Output of a DFT surrogate for real and hypothetical materials:

- Mn4Si7 (manganese silicide) [P-4c2, tetragonal], one manganese and one silicon atom with their lattice sites swapped, charge: 0: ML-r2SCAN meta-GGA formation energy of a pair of neighbouring anti-site defects 3.83 eV
- bilayer TaRhS4: ML-r²SCAN+rVV10 (remark: this method failed a lab check) energy per unit area required to separate the layers 0.332 J/m²
- amorphous Si0.53Zn0.47O0.984N0.364: an ML model of a learned potential volumetric mass density 3.25 g/cm³
- monoclinic AlWO4(20-1) on top of hexagonal CuScO2(11-22): ML-r²SCAN+rVV10 with HSE06 band edges valence band discontinuity ΔEv (positive if higher in AlWO4) -0.94 eV
- ScBO3 [Pcca]: ML-r2SCAN meta-GGA static dielectric constant κ 12.0
- Pt3Sn(111) on Ga2O3(11−20) (corundum structure): ML-r²SCAN+rVV10 with HSE06 band edges Schottky barrier to the conduction band 1.04 eV
- intermetallic Al2HfCo3 [C2221, orthorhombic]: ML-r2SCAN meta-GGA Drude plasma energy ħΩ_p 2.70 eV
- BiNbO4 (bismuth niobium oxide) [Pnna, orthorhombic], substitutional W on the Nb site: an ML model of the study of a defect (r²SCAN, against HSE06's band edges) (remark: further charges may be stable) ΔEf of the defect at midgap under optimal growth conditions for its formation -1.07 eV